Properties predicted by machine learning for possibly hypothetical materials

Crystal, Symmetry, System, Theory, VBM depth below vacuum [eV]
orthorhombic BaMnO₂S, "Cmcm, #63", "(131) facet, from the bulk band edges", ML-HSE06, 5.79